Surrogate-model predictions

The (Ta_Ga–H_i) defect complex in wurtzite GaN was studied in surrogate HSE06 (remark: shallow levels aren't counted), where its transition level ε(+1/0) measured from the VBM equals 2.78 eV.
Within surrogate HSE06, Cl interstitial migration in diamond-cubic Ge (q=-1) is found to have a migration barrier of 1.15 eV.
Vacancy-assisted diffusion of substitutional Ag on Rh sites in fcc Rh was studied in surrogate r²SCAN, where its migration barrier equals 1.82 eV.
Within ML-HSE06, a pair made of B at a substitutional site and vanadium in an interstitial position in diamond cubic Si in Fd-3m is found to have a binding energy of the complex (isolated defects minus complex) for Fermi level at the conduction band minimum of 0.4 eV.
The (Ce_i–Li_i) defect complex in ceria (CeO2) in Fm-3m was studied in estimated HSE06, where its binding energy of the complex (isolated defects minus complex) for neutral defects equals 0.2 eV.
Within ML-HSE06, the (Li_Ga–Ga_i) defect complex in beta-Ga2O3 is found to have a binding energy of the complex (isolated defects minus complex) for Li_Ga^-2 + Ga_i^+3 -> (Li_Ga–Ga_i)^+1 of 4.16 eV.
The (Ca_Hf–K_i) defect complex in polar orthorhombic HfO2 in Pca21 was studied in ML-predicted HSE06, where its binding energy of the complex (isolated defects minus complex) for Ca_Hf^-2 + K_i^-1 -> (Ca_Hf–K_i)^-3 equals 0.23 eV.
Within ML-HSE06, the (Mo_B–Sb_B) defect complex in h-BN (remark: shallow levels aren't counted) is found to have a transition level ε(0/-1) measured down from the CBM of 1.16 eV.
Within ML-estimated HSE06, S on O's site next to Y on La's site in hexagonal La2O3 in P-3m1 is found to have a binding energy of the complex (isolated defects minus complex) for neutral defects of 0.33 eV.
Within estimated r²SCAN, Br interstitial migration in α-quartz SiO2 (q=+1) is found to have a migration barrier of 0.63 eV.
Within ML-predicted HSE06, the (Mo_In–Si_P) defect complex in ZB InP is found to have a binding energy of the complex (isolated defects minus complex) for neutral defects of 1.82 eV.
The (Zn_Y–Fe_i) defect complex in cubic Y2O3 in Ia-3 was studied in ML-predicted HSE06 (remark: shallow levels aren't counted), where its transition level ε(+3/+2) measured from the VBM equals 0.22 eV.
The (Sn_Zn–N_i) defect complex in B4 ZnO was studied in ML-estimated HSE06 (remark: shallow levels aren't counted), where its transition level ε(+2/+1) measured from the VBM equals 0.46 eV.
The (C_Ti–Mo_Sr) defect complex in antiferrodistortive SrTiO3 was studied in ML-HSE06 (remark: shallow levels aren't counted), where its transition level ε(+4/+3) measured from the VBM equals 1.43 eV.
Within estimated HSE06, a vacancy of O next to interstitial Cr in α-Al2O3 in R-3c (remark: shallow levels aren't counted) is found to have a transition level ε(-1/-2) measured from the VBM of 7.54 eV.
Interstitial Fe next to interstitial H in anatase TiO2 in I41/amd was studied in ML-HSE06, where its binding energy of the complex (isolated defects minus complex) for Fermi level in the middle of the gap equals -0.08 eV.
Within estimated HSE06, the (Co_i–K_i) defect complex in sinoite (Si2N2O) is found to have a binding energy of the complex (isolated defects minus complex) for Fermi level at the conduction band minimum of -0.04 eV.
The (Ca_Zr–Si_O) defect complex in m-ZrO2 was studied in ML-predicted HSE06, where its binding energy of the complex (isolated defects minus complex) for Ca_Zr^-2 + Si_O^+2 -> (Ca_Zr–Si_O)^0 equals 1.59 eV.
Within estimated HSE06, the (Al_Zn–F_i) defect complex in zinc-blende ZnS in F-43m (remark: shallow levels aren't counted) is found to have a transition level ε(+1/0) measured down from the CBM of 3.35 eV.
Within ML-predicted HSE06, the (Ti_C–H_i) defect complex in β-SiC (remark: shallow levels aren't counted) is found to have a transition level ε(+3/+2) measured from the VBM of 0.12 eV.
Within estimated HSE06, B on Ga's site next to O on P's site in zinc-blende GaP in F-43m is found to have a binding energy of the complex (isolated defects minus complex) for B_Ga^0 + O_P^+1 -> (B_Ga–O_P)^+1 of 0.49 eV.
The (La_B–Y_B) defect complex in cubic BAs was studied in ML-HSE06, where its binding energy of the complex (isolated defects minus complex) for La_B^0 + Y_B^0 -> (La_B–Y_B)^0 equals 0.02 eV.
Within surrogate HSE06, the (Na_Ge–Li_i) defect complex in zinc-blende SiGe (modeled as an ordered alloy) (remark: shallow levels aren't counted) is found to have a transition level ε(0/-1) measured from the VBM of 0.47 eV.
The (Ta_Si–Y_Si) defect complex in tetragonal HfSiO4 in I41/amd was studied in surrogate HSE06, where its binding energy of the complex (isolated defects minus complex) for Fermi level at the conduction band minimum equals -0.66 eV.